## SrBi2O4 (C2/m), Sr migration by the vacancy mechanism, charge: 2, path: the easiest
ML-HSE06 on a learned potential's paths results
barrier height for migration: 0.8 eV

## CaP4O11 (P6322), Ca migration by the vacancy mechanism, charge: 2, path: the easiest
ML-HSE06 on a learned potential's paths results
barrier height for migration: 2.0 eV

## Cu6Ga5 (C2/c), Cu diffusing interstitially, path: the easiest
ML-r2SCAN on a learned potential's paths results
barrier height for migration: 0.2 eV

## MgGa2O4 (P6322), Mg migration by the interstitial mechanism, charge: 2, path: the easiest
ML-HSE06 on a learned potential's paths results
barrier height for migration: 0.9 eV

## MgRhF6 (R-3), F migration by the vacancy mechanism, charge: -1, path: the easiest
ML-r2SCAN on a learned potential's paths results
barrier height for migration: 0.7 eV

## C19H14F3OP (P-1), C diffusing interstitially, ion charge: 2, path: the easiest
ML-r2SCAN+rVV10 on a learned potential's paths results
barrier height for migration: 0.8 eV

## InSbO4 (Pbcn), In vacancy hopping, ion charge: 3, path: the easiest
ML-r2SCAN on a learned potential's paths results
barrier height for migration: 2.2 eV

## Mg8Te7Se (F-43m), Se migration by the interstitial mechanism, path: the easiest
ML-HSE06 on a learned potential's paths results
barrier height for migration: 0.6 eV

## Cd3CuGe2IrO10 (Aea2), O vacancy hopping, ion charge: -2, path: the easiest
ML-r2SCAN on a learned potential's paths results
barrier height for migration: 0.9 eV

## Al3TiO4 (Pm-3m), O vacancy hopping, path: the easiest
ML-r2SCAN on a learned potential's paths results
barrier height for migration: 1.6 eV

## NaAlSe2 (I-42d), Na diffusing interstitially, ion charge: 1, path: the easiest
ML-HSE06 on a learned potential's paths results
barrier height for migration: 0.1 eV

## SrTi3Au5 (P21/m), Au migration by the vacancy mechanism, path: the easiest
ML-r2SCAN on a learned potential's paths results
barrier height for migration: 0.9 eV